Estimated by a model fitted to DFT

YbHg(110) on Pd7Se4(010) was studied in surrogate r2SCAN+rVV10, where its work of separation equals 2.9 J/m².
Within surrogate r2SCAN+rVV10, Al(001)/YF3(001) (remark: this method failed a lab check: a work of adhesion's change between two substrates) is found to have a work of separation of 0.56 J/m².
Pm-3m Pd3Sn(100) on C2/c NdB3O6(10-1) was studied in surrogate r2SCAN+rVV10 (remark: this method failed a lab check: work of separation), where its work of separation equals 0.86 J/m².
YbHg(100) on NaInSe2(10-14) was studied in surrogate r2SCAN+rVV10 (remark: this method failed a lab check: work of separation), where its work of separation equals 1.88 J/m².